* NH4YP2O7 (space group P21/c): ML-r²SCAN m<sub>h</sub>* 14.6 m₀
* orthorhombic Tb<sub>2</sub>Au<sub>3</sub>Si (space group Fmmm, #69), Tb diffusion via vacancies, path: the easiest: ML-r2SCAN on a learned potential's paths E<sub>m</sub> 1.91 eV
* orthorhombic Be<sub>5</sub>Ga<sub>4</sub>As<sub>4</sub>Te<sub>5</sub> (space group Imm2, #44): ML-G0W0 with spin-orbit coupling estimated band gap 1.92 eV
* amorphous Si73Al27 oxynitride with 47% N: ML-r2SCAN+rVV10 (remark: a learned potential made the glass) mass density (ρ) 2.85 g/cc
* AlAs<sub>0.5</sub>Sb<sub>0.5</sub>–In<sub>0.6875</sub>Al<sub>0.1875</sub>Ga<sub>0.125</sub>As<sub>0.5</sub>P<sub>0.5</sub> heterointerface grown on In<sub>0.625</sub>Al<sub>0.375</sub>As(001): ML-HSE06+SOC (remark: this method failed a lab check) CBO (In<sub>0.6875</sub>Al<sub>0.1875</sub>Ga<sub>0.125</sub>As<sub>0.5</sub>P<sub>0.5</sub> − AlAs<sub>0.5</sub>Sb<sub>0.5</sub>) -0.58 eV
* PdCu<sub>3</sub> (110) [Pm-3m] on a Cu<sub>2</sub>MgSiS<sub>4</sub> (110) [Pmn2<sub>1</sub>] substrate: ML-r2SCAN+rVV10 with HSE06 band edges (remark: this method failed a lab check) n-SBH 1.84 eV
* rhombohedral Sc<sub>4</sub>Rh<sub>3</sub>Ga (space group R-3m, #166), (0001) facet: ML-RPBE energy of nitrogen adsorption with the revised Perdew–Burke–Ernzerhof (RPBE) functional -1.34 eV
* trigonal Ba<sub>3</sub>Sr<sub>2</sub>Ca<sub>5</sub>In<sub>3</sub>N<sub>5</sub> (space group P-3m1, #164): ML-r²SCAN α<sub>V</sub>/3 at 300 K 15.5 ppm/K